These notes report only estimates from a machine-learned model of what the named methods would give, not calculations or measurements. Some random noise has been added.

The surrogate HSE06 number for the binding energy of a vacant Zr site and a single Cu interstitial in adjacent positions in the ZrO2 lattice (remark: all defects neutral) is 7.0 eV.
What does surrogate HSE06 give for the pairing energy (isolated neutral defects minus neutral pair, positive if bound) of the nearest-neighbour configuration of C at an interstitial site and substitutional P on the O site in rutile GeO2? 1.35 eV.
Surrogate HSE06 | a defect pair in GeO2 (P42/mnm) with Zn at an interstitial site next to interstitial Au | association energy (energy released on pairing, with all species neutral) | 1.22 eV
Note on the nearest-neighbour configuration of an interstitial Ni atom and the Bi-on-O substitution in cuprite Cu2O: complex binding energy (sum of the two neutral formation energies minus that of the neutral pair) with surrogate HSE06 is 1.5 eV.
As for a vacancy left by a missing Se atom as a nearest neighbour of one Na atom in an interstitial position in zinc-blende ZnSe, the pair binding energy (neutral charge states, negative if unbound) with surrogate HSE06 comes out at about 1.20 eV.
The pair binding energy obtained with surrogate HSE06 for the C_i defect directly beside the Mn_Hf substitutional defect in Hf0.5Zr0.5O2 in hafnia's polar orthorhombic form, with Hf and Zr in alternate (001) planes (remark: all defects neutral) is 3.6 eV.
As for an extra Cr atom between lattice sites and a single C atom replacing Cu side by side in cuprite Cu2O, the association energy (energy released on pairing, with all species neutral) with surrogate HSE06 comes out at 2.7 eV.
Surrogate HSE06 puts the pair dissociation energy (energy needed to split the neutral pair into isolated neutral defects) for the 1NN complex of Mo at an interstitial site with one P atom in place of a host As atom in zinc-blende GaAs at 0.5 eV.
The surrogate HSE06 prediction for the defect binding energy (pair and separate parts all uncharged, positive means bound) of the first-neighbour pair formed by one Pt atom in place of a host Ga atom and the Be-on-Zn substitution in InGaZnO4 is 0.8 eV.
Question: For a complex of Te substituting for Se and B on the W sublattice at nearest-neighbour separation in monolayer WSe2, what is the binding energy (drop in energy from two distant neutral defects to one neutral pair) in surrogate HSE06? Answer: 0.8 eV.
Using surrogate HSE06, we find that the defect binding energy (pair and separate parts all uncharged, positive means bound) for a single Sr atom replacing Mg and the Sb_Mg substitutional defect side by side in MgO (Fm-3m) is 1.0 eV.
